Machine-learning estimates, not calculations

Crystal, Functional, Remark, Work of separation (WoS) [J m-2]
Pm-3m TbZn(110) on Pnma LaYO3(100), surrogate r2SCAN+rVV10, this method failed a lab check: work of separation, 1.69
cubic SrCl2(111) covered by rhombohedral LiCoO2(0001), surrogate r2SCAN+rVV10, -, 0.29